Output of a DFT surrogate for materials that may not exist (not simulated directly)

Formula	Method	Remark	n-type SBH [eV]
VNi2/Si(001), with interfacial Ag	ML-r2SCAN with HSE06 band edges	this method failed a lab check	0.6